Surrogate-model predictions

Cmcm YGe3(021) on P4/nmm ZrS(001) was studied in ML-predicted r²SCAN+rVV10, where its W_sep equals 0.76 J/m².
Within ML-predicted r²SCAN+rVV10, hexagonal Hf(10-11) grown on orthorhombic BaPd(010) is found to have a W_sep of 1.91 J/m².